Estimates, from a fitted model

Columns: ML-estimated lattice constant a [Å]; ML-estimated energy of formation [eV atom⁻¹]; ML-estimated bulk modulus B [GPa]
CsGaN4H8 (#85), 8.34 -0.37 22.9
Au4CoTbGe2 (#166), 5.559 -0.35 125
Cu3Y5 (#193), 8.10 -0.23 56
Ba2GeSb4Se10 (#135), 9.89 -0.76 27.9
I4/mcm Ti4PPd2, 10.19 -0.78 168
Ba0.37Ca1.63ZnTeO6 (#87), 7.74 -2.4 134
Ce0.9Nd0.1O1.925 (#225), 5.653 -3.8 197
F-43m HgGePd, 6.91 -0.26 105
P42/mnm MoFeTeO6, 5.374 -1.6 65
F-43m YCu4Re, 6.56 -0.09 144
Y2Ni1.78In0.98Sn0.02 (#127), 7.64 -0.53 80
Ca2GeIn0.41N0.59 (#194), 6.103 -0.76 56
OsFe (#194), 2.685 0.05 301
BiCs2NaBr6 (#225), 11.42 -1.5 16.8
Ir2Ga2Ce (#129), 4.273 -0.75 143
P42/mnm Sb2TeO6, 6.255 -1.4 60
CoMg2Tb3 (#216), 11.75 -0.18 52
Co4MgEr (#216), 6.98 -0.21 121
ZnCaPF (#129), 3.938 -2.1 73
P63/mmc Ba3LiSn2O9, 5.930 -2.5 103
RhFe2 (#164), 3.380 -0.12 169
InYbTe (#186), 4.990 -1.1 41.2
Sn3Cd3Mn2O12 (#230), 11.44 -1.8 160
SMnWO6 (#102), 6.86 -1.9 58